# Learned estimates of DFT results for materials that may not exist (not first-principles results)

- Tm₅Pt₂Mg₄ (Pbam, #55): ML-r2SCAN meta-GGA intraband plasma frequency 2.7 eV
- YInPdPtRh (Pmmm, #47): ML-r2SCAN meta-GGA intraband plasma frequency 4.3 eV
- TiVW4Re2 (P-4m2): ML-r2SCAN meta-GGA intraband plasma frequency 5.3 eV
- LuMgCoGa2 (P4/mmm): ML-r2SCAN meta-GGA intraband plasma frequency 2.6 eV